Estimates, from a fitted model

Columns: ML-estimated Young's modulus E [GPa]; ML-estimated linear thermal expansion coefficient [10⁻⁶/K]; ML-estimated formation enthalpy [eV/atom]
Ti4HfCa4N = 58 13 -0.33
Gd2CaAl2O7 = 261 9 -3.64
Ti0.17Ta0.632Nb0.158V0.04C = 515 7.4 -0.77
Ti0.7Rh0.3 = 121 10 -0.54
KGdTeO (P4/nmm) = 55 18 -2.36
Ti0.14Zr0.86B2 = 517 6.5 -1.06
TiZrWC3 = 470 7.0 -0.75
Mo0.9P0.1 = 290 6.9 -0.14
Ti0.8Mo0.2C = 487 7.9 -0.83
Ti0.92Rh0.08B1.97 = 543 7.2 -1.02
Hf0.99Zr0.01C0.97 = 448 7.2 -1.09
HfV1.96P0.04O7 = 82 -3.2 -2.79
CaPtCN = 95 13 -0.58
Ho2ZrP2O10 = 170 5.1 -3.45
Ta0.95Zr0.05B1.97 = 546 6.6 -0.69
K3RhF6 = 42.7 30 -2.61
C0.98Ga0.02 = 491 2.9 0.06
Cu5O8 = 144 8 -0.47
Pd0.7Ir0.3 = 233 10 0.08
Mg1.85Zn0.15SiO4 = 208 9 -3.16
NbVW = 182 6.4 -0.04
Sc4In5Ir = 115 13 -0.64
Mn0.9Zr0.1B2 = 377 8 -0.35
DyMo (Pm-3m) = 83 8 0.07